Predictions of a model fitted to DFT for real and hypothetical materials (not first-principles results)

Compound	Space group	Case	Theory	Remark	Result
β-Al0.75Ga1.25O3/β-Al1.25In0.25Ga0.5O3 on β-Al0.5In0.25Ga1.25O3(001)	-	-	an ML model of a dielectric-dependent hybrid+SOC	this method failed a lab check	electron barrier from the first layer into the second 0.0 eV
Al2Ga3P5Se5S15	P-1	at 300 K	ML-r2SCAN meta-GGA	-	isotopically pure lattice thermal conductivity 2.0 W/(m K)
Mg8Cu8AsP7	P63mc	-	ML-r2SCAN, quasi-harmonic to first order	-	mean linear thermal expansion at 300 K by r2SCAN 17 10⁻⁶/K
ordered Mg₁.₅Zn₀.₅Pt	Pnma	-	ML-r2SCAN meta-GGA	-	plasma frequency 4.8 eV
Y₅FeBi₃	P6₃/mcm	-	ML-r2SCAN meta-GGA	-	shear modulus 34 GPa
TiMn₃Mo₄Rh₄	Fm3̄m	-	ML-r2SCAN, quasi-harmonic to first order	-	mean linear thermal expansion at 300 K by r2SCAN 8 10⁻⁶/K
a-NiTaCo (atomic ratio Ni:Ta:Co = 64:32:4)	-	-	ML-r2SCAN meta-GGA	a learned potential made the glass	density 12.7 g/cm³
Lu₂Cd₂Ge₂Te	R3̄m	-	ML-r2SCAN+rVV10	-	shear modulus 34 GPa
a-FeCoCrTa (atomic ratio Fe:Co:Cr:Ta = 63:14:13:10)	-	-	ML-r2SCAN meta-GGA	a learned potential made the glass	formation energy 0.2 eV/atom
ScIr₃O(211) slab	Pm3̄m	-	ML-r2SCAN meta-GGA	-	work function 4.6 eV
Ba₄Ir₃O₁₀	P2₁/c	neutral Ir vacancy, Ir-rich	ML-r2SCAN meta-GGA	-	formation energy 0.4 eV
Ir2TaGa	I4/mmm	(102) surface	ML-r2SCAN meta-GGA	-	surface energy 2.2 J/m²
hafnium(0001)/yttrium tantalate (010) (M′-fergusonite structure) interface	-	-	ML-r2SCAN+rVV10 with HSE06 band edges	-	electron barrier 1.1 eV
LaIr₅ in contact with beryllium telluride (001)	-	-	ML-r2SCAN with HSE06 band edges	this method failed a lab check	electron barrier 1.7 eV
Pmn21 Cu2ZnSiS4(010) on I41/a HfGeO4(112)	-	-	ML-r2SCAN+rVV10 with HSE06 band edges	-	valence offset (film less substrate) 2.7 eV
HgZn₂Te₂Se	Cmc2₁	-	ML-r2SCAN and r2SCAN+rVV10	-	electronic permittivity 9
non-crystalline SiCO (atomic ratio Si:C:O = 61:28:11, 2.273 g/cc)	-	-	ML-r2SCAN+rVV10	a learned potential made the glass	formation energy -0.2 eV/atom
amorphous Te51Mg45Al4 oxynitride with 15% N	-	-	ML-r2SCAN+rVV10	a learned potential made the glass	Young's modulus 66 GPa
non-crystalline SiAsTeSe (atomic ratio Si:As:Te:Se = 23:18:24:35)	-	-	an ML model of a learned potential	-	density 3.9 g/cm³
C₅H₇Cl₂N₅	Pnma	-	ML-DD-r2SCANH with spin-orbit coupling	-	predicted band gap 6.0 eV
GaAl₂P₃	Cc	substitutional Cr impurity at the Ga site	ML-r2SCAN with HSE06 band edges	further charges may be stable	transition level above valence band (0/-1) 1.5 eV
YCoGe₂	Cmcm	neutral Y vacancy, Y-rich	ML-r2SCAN meta-GGA	-	formation energy 4.2 eV
In₂AlSb₃	I4̄m2	substitutional Mg impurity at the In site, in the growth that favours it most	ML-r2SCAN+rVV10 with HSE06 band edges	further charges may be stable	formation energy with Fermi level in mid gap 0.2 eV
FeCoNiAg2F11	Cc	Ag migration by the vacancy mechanism, charge: 1, path: the easiest	ML-HSE06 on a learned potential's paths	-	migration barrier 0.7 eV